IrPt4Cu3 in I4/mmm was studied in ML-r2SCAN, where its plasma frequency equals 4.24 eV.
Pnma Co2Si(001) on P4/mbm Hf3Ge2(110), fit 3 was studied in ML-r2SCAN+rVV10 (remark: this method failed a lab check), where its work of separation equals 4.45 J/m².
The (001) surface of Er3Ti10Cu5Sb10 in C2/c was studied in ML-PBEsol, where its work function equals 3.89 eV.
Ga0.8Al0.2O1.5 deposited on Si was studied in ML-r2SCAN with hybrid band edges (remark: a learned potential made the glass; this method failed a lab check), where its electron barrier equals -0.30 eV.
MgGaSn in I4mm was studied in ML-r2SCAN, where its plasma frequency equals 9.26 eV.
Within ML-r2SCAN, tetragonal RhMo2Nb3 in P4/mmm is found to have a predicted band gap of 0.00 eV.
glassy silicon aluminum oxynitride (Al/(Si+Al) = 0.4, N/(N+O) = 0.37) was studied in ML-r2SCAN (remark: a learned potential made the glass), where its formation energy equals -2.22 eV/atom.
Within ML-r2SCAN, the (11-1) surface of CuBiSb in P21/c is found to have an adsorption energy of OOH by r2SCAN of 3.67 eV.
Dy3Ti3Mn2NbCo8 in Ima2 was studied in ML-r2SCAN, where its formation energy equals -0.20 eV per atom.
Y2Pt4AuGa3 in P-4m2 was studied in ML-r2SCAN, where its predicted band gap equals 0.00 eV.
Within ML-r2SCAN, the interface between Sr3Ti and Al2O3, interfacial oxygen 2 nm⁻² (remark: a learned potential made the glass; this method failed a lab check) is found to have an effective work function of 3.20 eV.
Within ML-r2SCAN+rVV10, arsenene monolayer supported on Cu3Au (111) is found to have a unrelaxed work of separation of 1.07 J/m².
Within ML-r2SCAN, glassy La0.71Mg0.29O1.355 (remark: a learned potential made the glass) is found to have a static dielectric constant of 23.5.
Within ML-r2SCAN+rVV10, SiC (110) (F-43m) covered by Ge4As2Te7 (0001) (remark: this method failed a lab check) is found to have a work of separation of 0.93 J/m².
The (100) face of orthorhombic Au5GaPt3 in Pmn21 was studied in ML-r2SCAN, where its work function equals 5.16 eV.
Within ML-r2SCAN, hexagonal Sn3PdIr2Y3 in P-62m is found to have a predicted band gap of 0.00 eV.